Estimates for ideal, clean interfaces

Crystal  Functional  Remark  Interfacial work of separation [J/m²]
Pm-3m NbO(100) on Pmna PdP2O6(010)  surrogate r²SCAN+rVV10  this method failed a lab check: work of separation  1.92
film of LuNiSb(100) on CuGaO2(01-12)  surrogate r²SCAN+rVV10  -  1.45
film of Pt2Ge(10-11) on Ti5Si4(101)  surrogate r²SCAN+rVV10  -  4.15
film of ThNi2(0001) on RbSmS2(0001)  surrogate r²SCAN+rVV10  this method failed a lab check: work of separation  0.49
film of CuAl2(110) on InAs(111)A  surrogate r²SCAN+rVV10  this method failed a lab check: work of separation  1.55
Al3Sc(111) on top of HfSiO4(101)  surrogate r²SCAN+rVV10  this method failed a lab check: a work of adhesion's change between two substrates  1.54
film of Hf3Ge2(111) on RbTmS2(10-11)  surrogate r²SCAN+rVV10  this method failed a lab check: work of separation  1.7
P-3m1 Hf2N2S(0001) on Fm-3m LiI(100)  surrogate r²SCAN+rVV10  -  0.32